Estimates for ideal, clean interfaces

[ML-r²SCAN+rVV10] InN (0001)A with a Pt₂Si (101) overlayer (remark: this method failed a lab check: work of separation): work of separation (WoS) = 2.55 J/m²
[ML-r²SCAN+rVV10] Pb₂ZrTiO₆ (100) [perovskite (110)] with a ZnSnP₂ (110) overlayer: work of separation (WoS) = 1.11 J/m²
[ML-r²SCAN+rVV10] KBr (100) with a hexagonal Co (0001) overlayer (remark: this method failed a lab check: work of separation): work of separation (WoS) = 0.4 J/m²
[ML-r²SCAN+rVV10] CuAl (001) with a ScSi (010) overlayer: work of separation (WoS) = 2.66 J/m²
[ML-r²SCAN+rVV10] Pm-3m ZrRh3(110) on P-3m1 MgBr2(0001) (remark: this method failed a lab check: work of separation): work of separation (WoS) = 0.63 J/m²
[ML-r²SCAN+rVV10] Sc(0001) on TiAl-ended Ti3AlN(111) (antiperovskite structure) (remark: this method has passed no lab check, and failed one on pairs that react): interfacial cleavage energy = 3.38 J/m²
[ML-r²SCAN+rVV10] YbPd (111) with a TaB (001) overlayer: work of separation (WoS) = 3.39 J/m²
[ML-r²SCAN+rVV10] rhombohedral InSe (0001) with a KInTe₂ (110) overlayer: work of separation (WoS) = 0.19 J/m²
[ML-r²SCAN+rVV10] monoclinic HfZrO₄ (102̄) [ferroelectric hafnia (210)] with an In (101) overlayer (remark: this method failed a lab check: work of separation): work of separation (WoS) = 0.82 J/m²
[ML-r²SCAN+rVV10] CaTiO₃ (001) with a Pd₄Se (100) overlayer (remark: this method failed a lab check: work of separation): work of separation (WoS) = 1.24 J/m²
[ML-r²SCAN+rVV10] Cs₂P₃ (001) with an Ag (111) overlayer (remark: this method failed a lab check: work of separation): work of separation (WoS) = 0.33 J/m²
[ML-r²SCAN+rVV10] Dy₂O₂Te (103) with a SnS (100) overlayer: work of separation (WoS) = 0.53 J/m²
[ML-r²SCAN+rVV10] P63mc AlN(10-10) on P-3m1 MgCl2(0001): work of separation (WoS) = 0.32 J/m²
[ML-r²SCAN+rVV10] C2/m CuAl(11-2) on F-43m TiPtSn(110) (remark: this method failed a lab check: work of separation): work of separation (WoS) = 2.84 J/m²
[ML-r²SCAN+rVV10] TiO₂ (101) (anatase type)/Y (0001) interface (remark: this method failed a lab check: a work of adhesion's change between two substrates): interfacial cleavage energy = 2.85 J/m²
[ML-r²SCAN+rVV10] TbZn (100) with a V₂C (110) overlayer: work of separation (WoS) = 3.69 J/m²
[ML-r²SCAN+rVV10] TaN (112̄0) [P6̄2m] with a RuO₂ (110) overlayer: work of separation (WoS) = 1.41 J/m²
[ML-r²SCAN+rVV10] CuInTe₂ (103) with a hexagonal La (0001) overlayer (remark: this method failed a lab check: work of separation): work of separation (WoS) = 2.1 J/m²
[ML-r²SCAN+rVV10] MgBr₂ (0001) with a PdHg (101) overlayer (remark: this method failed a lab check: work of separation): work of separation (WoS) = 0.29 J/m²
[ML-r²SCAN+rVV10] Ca₂Ga₂O₅ (110) with an Ir (100) overlayer (remark: this method failed a lab check: work of separation): work of separation (WoS) = 1.45 J/m²
[ML-r²SCAN+rVV10] PrOI (001) with a tetragonal BaTiO₃ (100) overlayer: work of separation (WoS) = 0.4 J/m²
[ML-r²SCAN+rVV10] Hf (101̄1) with a Nb₆C₅ (111̄) overlayer: work of separation (WoS) = 4.86 J/m²
[ML-r²SCAN+rVV10] SrO (100) with a Fe₂B (001) overlayer (remark: this method failed a lab check: work of separation): work of separation (WoS) = 2.17 J/m²
[ML-r²SCAN+rVV10] HfSi₂ (010) with a Ti₃O (0001) overlayer: work of separation (WoS) = 5.16 J/m²